Predictions of a model fitted to DFT (not calculations):

ML-r2SCAN+rVV10 gives monolayer SnSe on Au(100) an unrelaxed work of separation W_sep of 1.02 J/m².

ML-r2SCAN gives tetragonal Ba2Co2O5 (space group I4_1/amd, #141) (calculated at 300 K) an isotopically pure κ_ph of 2.86 W/m·K.

ML-r2SCAN gives rhombohedral Y4Hf5N10 (space group R-3m, #166) a bulk modulus of 198 GPa.

ML-r2SCAN+rVV10 predicts that monoclinic ordered Cd0.5Hg0.5IBr (space group P2_1, #4) (remark: without LO-TO splitting) has an ω_max(Γ) of 188 cm-1.